Estimated by a model fitted to DFT

ML-estimated r²SCAN+rVV10 run on Pm-3m KZnF3(110) on Pna21 BeSiN2(010) finished: work per unit area to separate the interface into two free surfaces = 2.11 J m⁻²
ML-estimated r²SCAN+rVV10 run on Pm-3m Pd3Sn(111) grown on P41212 Ti5Si4(001) finished: work per unit area to separate the interface into two free surfaces = 3.3 J m⁻²